{"compound": "N-ended Ta2N(0001) (ε-Fe2N type) with a Rh(111) overlayer", "method": "ML-r2SCAN+rVV10", "remark": "this method failed a lab check", "ideal work of separation [J/m²]": 2.75}
{"compound": "YAlO3(001) (orthorhombic perovskite type) with a CuAu(101) overlayer", "method": "ML-r2SCAN+rVV10", "remark": "this method failed a lab check", "ideal work of separation [J/m²]": 1.11}
{"compound": "MoSi2(101) (molybdenum disilicide type) with an Ag(001) overlayer", "method": "ML-r2SCAN+rVV10", "remark": "this method failed a lab check", "ideal work of separation [J/m²]": 2.38}
{"compound": "Ca-ended CaZrO3(010) (orthorhombic perovskite type) with a Zn(0001) overlayer", "method": "ML-r2SCAN+rVV10", "remark": "this method failed a lab check", "ideal work of separation [J/m²]": 0.85}